Task: estimate the ML-r²SCAN with HSE06 band edges result for a NiAs/AlN(10-10) stack (remark: this method failed a lab check).
Answer: Schottky barrier height for electrons 2.78 eV

Task: estimate the ML-r²SCAN with HSE06 band edges result for a V3Si/6H-SiC(0001) stack (remark: this method failed a lab check).
Answer: Schottky barrier height for electrons 0.69 eV

Q: What does ML-r²SCAN with HSE06 band edges give for a WIr3/diamond(110) stack (remark: this method failed a lab check)?
A: The Schottky barrier height for electrons is 4.32 eV.

Task: estimate the ML-r²SCAN with HSE06 band edges result for a ScGa2/ZnO(10-10) stack (remark: this method failed a lab check).
Answer: Schottky barrier height for electrons -0.39 eV

Q: What does ML-r²SCAN with HSE06 band edges give for an Yb3Ge5/c-BN(001) stack (remark: this method failed a lab check)?
A: The Schottky barrier height for electrons is 3.42 eV.

Q: What does ML-r²SCAN with HSE06 band edges give for a TaB2/GaN(000-1) stack (remark: this method failed a lab check)?
A: The Schottky barrier height for electrons is 0.92 eV.

Task: estimate the ML-r²SCAN with HSE06 band edges result for a TiNi3/Si(111) stack (remark: this method failed a lab check).
Answer: Schottky barrier height for electrons 0.53 eV

Task: estimate the ML-r²SCAN with HSE06 band edges result for an Er2Pt/GaN(000-1) stack (remark: this method failed a lab check; 4f levels left out).
Answer: Schottky barrier height for electrons 0.43 eV